Estimates for ideal, clean interfaces

* ScAl3(111)/Ba2ZnSb2(010) interface: ML-predicted r2SCAN+rVV10 (remark: this method failed a lab check: work of separation) work of separation 0.92 J m-2
* TiH2(112)/CaF2(111) interface: ML-predicted r2SCAN+rVV10 (remark: this method failed a lab check: work of separation) work of separation 0.68 J m-2
* Ru5Si3(100)/Y2SiO5(11-1) interface: ML-predicted r2SCAN+rVV10 (remark: this method failed a lab check: work of separation) work of separation 1.75 J m-2
* β-W(111)/Zr5Te6(10-10) interface: ML-predicted r2SCAN+rVV10 work of separation 3.13 J m-2
* ZrRu(100)/LaRu2(111) interface: ML-predicted r2SCAN+rVV10 work of separation 3.21 J m-2
* WB2(0001)/AlP(111)B interface: ML-predicted r2SCAN+rVV10 (remark: this method failed a lab check: work of separation) work of separation 3.65 J m-2
* Fm-3m ErAs(100) on P4/mmm MnAl(001): ML-predicted r2SCAN+rVV10 work of separation 2.53 J m-2
* P63/mmc Ti3AlC2(0001) on R-3m Sr3P2O8(0001): ML-predicted r2SCAN+rVV10 (remark: this method failed a lab check: work of separation) work of separation 0.67 J m-2
* P-6m2 NbN(10-10) on Fm-3m NaF(100): ML-predicted r2SCAN+rVV10 (remark: this method failed a lab check: work of separation) work of separation 0.3 J m-2
* Ru(10-10)/CoSn(10-10) interface: ML-predicted r2SCAN+rVV10 work of separation 4.77 J m-2
* Ta2Se(001)/La2Sn2O7(100) interface: ML-predicted r2SCAN+rVV10 (remark: this method failed a lab check: work of separation) work of separation 0.46 J m-2
* WC(11-20)/PbBrF(001) interface: ML-predicted r2SCAN+rVV10 (remark: this method failed a lab check: work of separation) work of separation 0.93 J m-2
* TiIr3(100)/YScO3(100) interface: ML-predicted r2SCAN+rVV10 (remark: this method failed a lab check: work of separation) work of separation 2.25 J m-2
* NiAl(110) in contact with corundum-structured Al2O3(0001): ML-predicted r2SCAN+rVV10 (remark: this method failed a lab check: a work of adhesion's change between two substrates) work of separation 1.34 J m-2
* Ru(0001)/NbIr(110) interface: ML-predicted r2SCAN+rVV10 work of separation 5.52 J m-2
* P213 RhSi(111) on Fm-3m RbBr(100): ML-predicted r2SCAN+rVV10 (remark: this method failed a lab check: work of separation) work of separation 0.61 J m-2
* La(001) in contact with Ti-terminated Ti5Si3(10−11): ML-predicted r2SCAN+rVV10 (remark: this method has passed no lab check, and failed one on pairs that react) work of separation 2.56 J m-2
* NiAs(10-10)/Mg4Nb2O9(0001) interface: ML-predicted r2SCAN+rVV10 (remark: this method failed a lab check: work of separation) work of separation 0.48 J m-2
* Pnma NiSi(011) on Fm-3m YSe(100): ML-predicted r2SCAN+rVV10 work of separation 1.85 J m-2
* R3m NiS(11-20) on Fm-3m MgO(100): ML-predicted r2SCAN+rVV10 (remark: this method failed a lab check: work of separation) work of separation 0.61 J m-2
* Ni3P(100)/NiSi(111) interface: ML-predicted r2SCAN+rVV10 work of separation 3.66 J m-2
* HfMo2(100)/BaCO3(101) interface: ML-predicted r2SCAN+rVV10 (remark: this method failed a lab check: work of separation) work of separation 1.29 J m-2
* LaMg(110)/HfN(100) interface: ML-predicted r2SCAN+rVV10 work of separation 1.82 J m-2
* SrHg(110)/SrNbO3(010) interface: ML-predicted r2SCAN+rVV10 work of separation 1.15 J m-2
* Pm-3m LaMg(110) on Pnma MoO3(100): ML-predicted r2SCAN+rVV10 (remark: this method failed a lab check: work of separation) work of separation 4.69 J m-2
* PtGe(001)/Sr2Si(001) interface: ML-predicted r2SCAN+rVV10 (remark: this method failed a lab check: work of separation) work of separation 1.83 J m-2
* TaC(100)/tetragonal GeO2(100) interface: ML-predicted r2SCAN+rVV10 (remark: this method failed a lab check: work of separation) work of separation 1.66 J m-2
* Ag3Sn(100)/Mg4Nb2O9(0001) interface: ML-predicted r2SCAN+rVV10 (remark: this method failed a lab check: work of separation) work of separation 0.65 J m-2
* NbAu2(10-11)/Ir4Si5(001) interface: ML-predicted r2SCAN+rVV10 work of separation 3.1 J m-2
* P4/mcc NbTe4(100) on Fm-3m NdSe(100): ML-predicted r2SCAN+rVV10 work of separation 1.06 J m-2
* LiTl(111)/SiTe2(0001) interface: ML-predicted r2SCAN+rVV10 work of separation 1.12 J m-2
* TaN(10-10) (P-6m2)/CaTi2O4(001) interface: ML-predicted r2SCAN+rVV10 work of separation 2.14 J m-2